# A fitted model's guesses for materials that may not exist

Compound & Symmetry & Method & Electrical resistivity at 300 K [uOhm cm] \\
\hline
tetragonal MnPt$_{4}$ & I4/m, tetragonal & ML-DFT-PBEsol & 42.2 \\
rhombohedral Hf$_{6}$In$_{2}$C$_{3}$N$_{2}$ & R$\bar{3}$m, rhombohedral & ML-DFT-r2SCAN & 26.5 \\
hexagonal Ti$_{6}$PdSb$_{2}$ & P$\bar{6}$2m, hexagonal & ML-DFT-r2SCAN & 74 \\
K2Li2Ag15 & R-3m & ML-DFT-r2SCAN & 8.2 \\
cubic Al$_{3}$InO & Pm$\bar{3}$m, cubic & ML-DFT-r2SCAN & 18.1 \\
orthorhombic Nb$_{3}$GaC & Cmcm, orthorhombic & ML-DFT-r2SCAN & 49 \\
Ni5B2 & C2/c & ML-DFT-r2SCAN & 20.5 \\
orthorhombic KBaNaTa$_{2}$VO$_{9}$ & Imm2, orthorhombic & ML-DFT-PBEsol & 40.8 \\
tetragonal Ru$_{2}$Be$_{2}$Ga & P4/mbm, tetragonal & ML-PBEsol+SOC & 24.5 \\
Sc9Mn7Sn2Te8S8 & I4/mmm & ML-PBEsol+SOC & 78 \\
hexagonal Ta$_{2}$CoB$_{3}$ & P6/mmm, hexagonal & ML-DFT-PBEsol & 25.1 \\
orthorhombic BaCoSb$_{2}$ & Cmcm, orthorhombic & ML-DFT-r2SCAN & 52 \\
tetragonal ZnSn$_{9}$ & I$\bar{4}$, tetragonal & ML-DFT-r2SCAN & 34.1 \\
cubic ScRh$_{3}$C & Pm$\bar{3}$m, cubic & ML-DFT-r2SCAN & 29.5 \\
cubic BaSr$_{3}$Cu & Pm$\bar{3}$m, cubic & ML-DFT-r2SCAN & 37.9 \\
monoclinic Zr$_{4}$BN & P2/c, monoclinic & ML-DFT-PBEsol & 54 \\
tetragonal AgTi$_{4}$ & I4/m, tetragonal & ML-DFT-r2SCAN & 78 \\
ZrRe4O12 & Im-3m & ML-DFT-r2SCAN & 9.8 \\
Sr2Pd3Ga5 & P4mm & ML-DFT-r2SCAN & 37.5 \\
tetragonal Ca$_{5}$Nb$_{4}$SiO$_{8}$ & P4mm, tetragonal & ML-DFT-r2SCAN & 32.1 \\
Ti2CuO4 & Cmcm & ML-DFT-r2SCAN & 73 \\
cubic La$_{2}$RuIr & Fm$\bar{3}$m, cubic & ML-DFT-r2SCAN & 13.2 \\
tetragonal Ti$_{8}$Nb$_{28}$Mo$_{7}$N$_{22}$ & I$\bar{4}$m2, tetragonal & ML-DFT-r2SCAN & 36.4 \\
Sc8HgMo6Pt4 & Pmmm & ML-DFT-r2SCAN & 33.9 \\
orthorhombic Y$_{2}$Ga & Pmmn, orthorhombic & ML-PBEsol+SOC & 131 \\
orthorhombic Y$_{2}$CuGaGe$_{2}$ & Imm2, orthorhombic & ML-DFT-r2SCAN & 32.8 \\
orthorhombic Er$_{7}$TaGe$_{7}$As$_{14}$C & Cmcm, orthorhombic & ML-DFT-r2SCAN & 49 \\
hexagonal ZrTi$_{2}$SbC$_{2}$ & P6$_{3}$/mmc, hexagonal & ML-DFT-r2SCAN & 21.2 \\
tetragonal Rh$_{2}$VGa & P4/mmm, tetragonal & ML-DFT-r2SCAN & 21.1 \\
trigonal Li$_{2}$Y$_{2}$MgSiZr$_{3}$N$_{8}$ & P3m1, trigonal & ML-DFT-PBEsol & 43.4 \\
orthorhombic TaMo$_{3}$ & Immm, orthorhombic & ML-DFT-r2SCAN & 4.9 \\
cubic NGa$_{2}$ & Fd$\bar{3}$m, cubic & ML-DFT-r2SCAN & 25.6 \\